| crystal | symmetry | method | interband ε2 (1.5 eV) |
|---|---|---|---|
| Dy3IrCa4 | #166 | ML-DFT-r2SCAN | 16 |
| IrSnIn28Zn2 | #123 | ML-DFT-r2SCAN | 38 |
| FeMnNbZr | #123 | ML-DFT-r2SCAN | 27 |
| VSn2S2 | #194 | ML-r2SCAN+rVV10 | 19 |
| BiY2Te | #166 | ML-DFT-r2SCAN | 2.5 |
| AuAg2Se3 | #64 | ML-DFT-r2SCAN | 7 |
| Au14SnGa3Cr7La7 | #123 | ML-DFT-r2SCAN | 23 |
| Hf2ScSrN4 | #74 | ML-DFT-r2SCAN | 0.6 |
| SnAu3 | #223 | ML-DFT-r2SCAN | 38 |
| GaPdRhSc | #216 | ML-DFT-r2SCAN | 12 |
| Zr6InTe | Pm-3 | ML-DFT-r2SCAN | 29 |
| Ca5Cu4 | C2/m | ML-DFT-r2SCAN | 13 |
| Co9GaSc2Zr7 | #123 | ML-DFT-r2SCAN | 15 |
| YMn14GaNiB8 | P4/mmm | ML-DFT-r2SCAN | 27 |
| In3PtSm2 | #194 | ML-DFT-r2SCAN | 23 |
| Cu3CrLa2 | #25 | ML-DFT-r2SCAN | 27 |